Estimates, from a fitted model

For the model, rubidium strontium fluoride (RbSrF3) gets an ML-estimated volume per atom of 19.9 Å³.

For the model, TeBr8C4Cl4O2 gets an ML-estimated volume per atom of 29 Å³.

For the model, KB0.9Sb0.1HC2F3 gets an ML-estimated volume per atom of 14.0 Å³.

For the model, CaZnV2O7 gets an ML-estimated volume per atom of 12.8 Å³.

For the model, Sr2YbCr2CoO9 gets an ML-estimated volume per atom of 12.6 Å³.

For the model, Ce6Sc3Zn6W2N17 gets an ML-estimated volume per atom of 13.8 Å³.

For the model, Na3YbW3O12 gets an ML-estimated volume per atom of 13.7 Å³.

For the model, NaSmTe2 gets an ML-estimated volume per atom of 33 Å³.

For the model, CaFe2CuS5 gets an ML-estimated volume per atom of 18.4 Å³.

For the model, K2Fe2H8As4Cl2O13 gets an ML-estimated volume per atom of 13.0 Å³.

For the model, SrZrZn4P4O17 gets an ML-estimated volume per atom of 12.6 Å³.

For the model, LiCo5H2O9 gets an ML-estimated volume per atom of 8.4 Å³.